Approximate values from a learned model for known or invented materials

[ML-r²SCAN with HSE06 band edges] GeS₂ (I4̄2d), chlorine replacing sulfur (Cl_S) (remark: further charges may be stable): acceptor ionization energy (0/-) = 2.21 eV
[ML-DFT-PBEsol] CaCuSi₂ (Cmcm): bulk resistivity at room temperature = 17.2 micro-ohm cm
[ML-r²SCAN and PBEsol+U] CuMg2AlS4 (Pmn21): clamped-ion dielectric permittivity ε(∞) = 5.04
[ML-r²SCAN+rVV10] BaSr₃In₂O₆Cl₂ (P2₁), (101̄) surface: valence band maximum below the vacuum level = 4.58 eV
[ML-DFT-r2SCAN] BaV₄Cd₃O₁₄ (C2/m): me* = 7.3 m_0
[ML-HSE06 with spin–orbit coupling] interface of In₀.₃₇₅Ga₀.₆₂₅As₀.₀₆₂₅Sb₀.₉₃₇₅ with In₀.₅Al₀.₄₃₇₅Ga₀.₀₆₂₅As, (001) orientation, at the in-plane lattice constant of Al₀.₅Ga₀.₅P (remark: this method failed a lab check): valence-band offset (In₀.₃₇₅Ga₀.₆₂₅As₀.₀₆₂₅Sb₀.₉₃₇₅ minus In₀.₅Al₀.₄₃₇₅Ga₀.₀₆₂₅As) = 1.36 eV
[ML-DFT-r2SCAN] MgCdSn₂ (P4/n), (001) surface: work function φ = 4.11 eV
[ML-DFT-HSE06] Ca3BN3 (P4/mmm), Fe on Ca's site (remark: further charges may be stable): charge-state transition level (+/0) referenced to the VBM = 0.53 eV
[ML-r²SCAN with hybrid band edges] interface between Zr₀.₆La₀.₄O₁.₈ and GaP (remark: a learned potential made the glass; this method failed a lab check): ΔEc (barrier for electrons) = 1.21 eV
[ML-r²SCAN+U] Na₃CaFe₂(PO₄)₃ (Cmcm): B0 = 95 GPa
[ML-DFT-r2SCAN] Lu₃Mg (P6₃/mmc), (202̄1) surface: work function φ = 3.49 eV
[ML-r²SCAN with hybrid band edges] amorphous Ga0.6Ho0.4O1.5 on 3C-SiC (remark: a learned potential made the glass; this method failed a lab check; 4f levels left out): ΔEc (barrier for electrons) = 1.36 eV